Q: What does ML-r²SCAN+rVV10 give for amorphous Hf₀.₈₆Zn₀.₁₄O₁.₈₆ (remark: a learned potential made the glass)?
A: The modulus of elasticity is 145 GPa.

Task: estimate the ML-r²SCAN+rVV10 result for amorphous Si₀.₆₈B₀.₁₄K₀.₁₃Li₀.₀₅O₁.₆₆ (remark: a learned potential made the glass).
Answer: modulus of elasticity 45 GPa

Task: estimate the ML-r²SCAN+rVV10 result for amorphous La52Nb39Zr9 oxide (remark: a learned potential made the glass).
Answer: modulus of elasticity 82 GPa

Q: What does ML-r²SCAN+rVV10 give for amorphous S₀.₆₄Sb₀.₂₅Se₀.₀₆As₀.₀₅ (remark: a learned potential made the glass)?
A: The modulus of elasticity is 18 GPa.

Task: estimate the ML-r²SCAN+rVV10 result for amorphous Sb34Si26Ge32Te8 (remark: a learned potential made the glass).
Answer: modulus of elasticity 53 GPa

Q: What does ML-r²SCAN+rVV10 give for amorphous silicon-boron-hydrogen (4 at.% Si, 73 at.% B and 23 at.% H, ρ = 1.526 g/cm³) (remark: a learned potential made the glass)?
A: The modulus of elasticity is 91 GPa.

Q: What does ML-r²SCAN+rVV10 give for amorphous Hf35Te65 (remark: a learned potential made the glass)?
A: The modulus of elasticity is 38 GPa.

Q: What does ML-r²SCAN+rVV10 give for amorphous In₀.₇₁Si₀.₂₉O₁.₆₅ (remark: a learned potential made the glass)?
A: The modulus of elasticity is 94 GPa.

Task: estimate the ML-r2SCAN result for amorphous Ti₀.₇₃Zr₀.₂₂B₀.₀₅ (remark: a learned potential made the glass; the modulus is about 15% above a fully relaxed glass's).
Answer: modulus of elasticity 83 GPa

Task: estimate the ML-r²SCAN+rVV10 result for amorphous hafnium aluminum oxynitride (Al/(Hf+Al) = 0.47, N/(N+O) = 0.34) (remark: a learned potential made the glass).
Answer: modulus of elasticity 167 GPa

Task: estimate the ML-r2SCAN result for amorphous Fe₀.₆₉Ta₀.₂₄Ge₀.₀₇ (remark: a learned potential made the glass; the modulus is about 15% above a fully relaxed glass's).
Answer: modulus of elasticity 148 GPa

Task: estimate the ML-r2SCAN result for amorphous Zr₀.₈₇P₀.₀₇B₀.₀₆ (remark: a learned potential made the glass; the modulus is about 15% above a fully relaxed glass's).
Answer: modulus of elasticity 80 GPa

Task: estimate the ML-r²SCAN+rVV10 result for amorphous Si₀.₅Sn₀.₂₃Ge₀.₁₇Nb₀.₁O₂.₀₅ (remark: a learned potential made the glass).
Answer: modulus of elasticity 64 GPa

Task: estimate the ML-r²SCAN+rVV10 result for amorphous Ta91Y9 oxide (remark: a learned potential made the glass).
Answer: modulus of elasticity 92 GPa

Task: estimate the ML-r2SCAN result for amorphous Fe69Ca20Nb11 (remark: a learned potential made the glass; the modulus is about 15% above a fully relaxed glass's).
Answer: modulus of elasticity 70 GPa

Q: What does ML-r²SCAN+rVV10 give for amorphous Sb₀.₄₁As₀.₂₄Se₀.₂₄Te₀.₁₁ (remark: a learned potential made the glass)?
A: The modulus of elasticity is 24 GPa.

Q: What does ML-r²SCAN+rVV10 give for amorphous La₀.₃₆Si₀.₂₅Se₀.₂₂Te₀.₁₇ (remark: a learned potential made the glass)?
A: The modulus of elasticity is 45 GPa.

Q: What does ML-r²SCAN+rVV10 give for amorphous As54In7Se39 (remark: a learned potential made the glass)?
A: The modulus of elasticity is 22 GPa.

Q: What does ML-r²SCAN+rVV10 give for amorphous ZrHfOx (Zr:Hf = 62:38) (remark: a learned potential made the glass)?
A: The modulus of elasticity is 144 GPa.

Q: What does ML-r²SCAN+rVV10 give for amorphous Si40B31N29 at 2.576 g/cm³ (remark: a learned potential made the glass)?
A: The modulus of elasticity is 182 GPa.

Task: estimate the ML-r2SCAN result for amorphous Ta₀.₄₁W₀.₃₉Si₀.₁₁P₀.₀₉ (remark: a learned potential made the glass; the modulus is about 15% above a fully relaxed glass's).
Answer: modulus of elasticity 208 GPa

Q: What does ML-r²SCAN+rVV10 give for amorphous Sb22Ge7Se62S9 (remark: a learned potential made the glass)?
A: The modulus of elasticity is 17 GPa.

Task: estimate the ML-r²SCAN+rVV10 result for amorphous Si80Bi20 oxynitride with 79% N (remark: a learned potential made the glass).
Answer: modulus of elasticity 162 GPa

Task: estimate the ML-r²SCAN+rVV10 result for amorphous Fe77Mg23 oxide (remark: a learned potential made the glass).
Answer: modulus of elasticity 107 GPa

Task: estimate the ML-r2SCAN result for amorphous Fe59Co25Hf16 (remark: a learned potential made the glass; the modulus is about 15% above a fully relaxed glass's).
Answer: modulus of elasticity 141 GPa

Task: estimate the ML-r²SCAN+rVV10 result for amorphous Al51P25Ni24 oxide (remark: a learned potential made the glass).
Answer: modulus of elasticity 103 GPa

Q: What does ML-r²SCAN+rVV10 give for amorphous In₀.₉₃Sr₀.₀₇O₁.₄₇ (remark: a learned potential made the glass)?
A: The modulus of elasticity is 103 GPa.

Task: estimate the ML-r²SCAN+rVV10 result for amorphous Si74Zr13Hf7Mg6 oxynitride with 28% N (remark: a learned potential made the glass).
Answer: modulus of elasticity 117 GPa

Task: estimate the ML-r²SCAN+rVV10 result for amorphous Hf48Ti29Ta12Sr11 oxide (remark: a learned potential made the glass).
Answer: modulus of elasticity 119 GPa

Q: What does ML-r²SCAN+rVV10 give for amorphous Zr₀.₆₆Si₀.₃₄O₂ (remark: a learned potential made the glass)?
A: The modulus of elasticity is 108 GPa.

Task: estimate the ML-r²SCAN+rVV10 result for amorphous Ge₀.₄₁Zr₀.₃₆Nb₀.₁₈Si₀.₀₅O₂.₀₉ (remark: a learned potential made the glass).
Answer: modulus of elasticity 81 GPa

Q: What does ML-r²SCAN+rVV10 give for amorphous Sn₀.₄₁Al₀.₂₆W₀.₂₄La₀.₀₉O₂.₀₆ (remark: a learned potential made the glass)?
A: The modulus of elasticity is 97 GPa.